{"formula": "tetragonal Sc17SiSe13", "sg": "I4mm", "case": "Se–Sc exchange defect, charge: 0", "xc": "ML-DFT (r2SCAN)", "energy cost of swapping two nearby atoms [eV]": 4.70}
{"formula": "rhombohedral Ca4Cr4W3N3", "sg": "R3m", "case": "Ca–Cr exchange defect, charge: 0", "xc": "ML-DFT (r2SCAN)", "energy cost of swapping two nearby atoms [eV]": 2.29}
{"formula": "tetragonal LaMgFeAl2", "sg": "P4/mmm", "case": "Mg–Fe exchange defect, charge: 0", "xc": "ML-DFT (r2SCAN)", "energy cost of swapping two nearby atoms [eV]": 1.73}
{"formula": "BaRh2Se2", "sg": "I4/mmm", "case": "Se and Rh on each other's sites, charge: 0", "xc": "ML-DFT (r2SCAN)", "energy cost of swapping two nearby atoms [eV]": 3.57}
{"formula": "Ni8Si", "sg": "I4/mmm", "case": "Ni and Si on each other's sites, charge: 0", "xc": "ML-DFT (r2SCAN)", "energy cost of swapping two nearby atoms [eV]": 0.24}
{"formula": "ZnNb2(P2O7)3", "sg": "P21/c", "case": "Nb and Zn on each other's sites, charge: 0", "xc": "ML-DFT (r2SCAN)", "energy cost of swapping two nearby atoms [eV]": 1.89}
{"formula": "Bi5Ge2O12", "sg": "C2/m", "case": "Ge and Bi on each other's sites, charge: 0", "xc": "ML-DFT (r2SCAN)", "energy cost of swapping two nearby atoms [eV]": 1.80}
{"formula": "orthorhombic Rb2GaSb2", "sg": "Pnma", "case": "Sb–Ga exchange defect, charge: 0", "xc": "ML-r2SCAN+rVV10", "energy cost of swapping two nearby atoms [eV]": 1.21}
{"formula": "AgYTe2", "sg": "I-42d", "case": "Ag and Y on each other's sites, charge: 0", "xc": "ML-r2SCAN+rVV10", "energy cost of swapping two nearby atoms [eV]": 1.14}
{"formula": "ZnMnGe", "sg": "P4/nmm", "case": "Zn and Mn on each other's sites, charge: 0", "xc": "ML-DFT (r2SCAN)", "energy cost of swapping two nearby atoms [eV]": 0.66}
{"formula": "hexagonal Nb2AuGa3", "sg": "P6_3/mmc", "case": "Ga–Au exchange defect, charge: 0", "xc": "ML-DFT (r2SCAN)", "energy cost of swapping two nearby atoms [eV]": 0.60}
{"formula": "orthorhombic Nb3GeC", "sg": "Cmcm", "case": "Ge–Nb exchange defect, charge: 0", "xc": "ML-DFT (r2SCAN)", "energy cost of swapping two nearby atoms [eV]": 5.33}
{"formula": "monoclinic Gd2SCl4", "sg": "C2/c", "case": "Cl–S exchange defect, charge: 0", "xc": "ML-DFT (r2SCAN)", "energy cost of swapping two nearby atoms [eV]": 0.71}
{"formula": "Pb4(CO3)Cl6·H2O", "sg": "P21/m", "case": "Cl and O on each other's sites, charge: 0", "xc": "ML-r2SCAN+rVV10", "energy cost of swapping two nearby atoms [eV]": 2.47}
{"formula": "C10H22MgO2", "sg": "C2/c", "case": "C and O on each other's sites, charge: 0", "xc": "ML-DFT (r2SCAN)", "energy cost of swapping two nearby atoms [eV]": 3.01}
{"formula": "tetragonal Nb7Zn4Cr6Si7", "sg": "P-4", "case": "Zn–Nb exchange defect, charge: 0", "xc": "ML-DFT (r2SCAN)", "energy cost of swapping two nearby atoms [eV]": 1.53}